# Approximate values from a learned model

- Ba₉Ca₃Y₈Sb₁₆ (space group P-1): ML-DFT (r2SCAN) estimated VBM–CBM gap 0.22 eV
- SrMgGeS4 (space group P21/m), (10-1) surface, from the bulk band edges: ML-hybrid DFT (HSE06) VBM depth below vacuum 5.68 eV
- LaZn₅/CdSe(10-10) metal-semiconductor junction: ML-r2SCAN with HSE06 band edges (remark: this method failed a lab check) n-type barrier height -0.36 eV
- orthorhombic CsCuO(110)/rhombohedral KPrO₂(10-14) junction, lattice match 2: ML-r2SCAN+rVV10 with HSE06 band edges (remark: 4f levels left out) valence band step from KPrO₂ to CsCuO 1.32 eV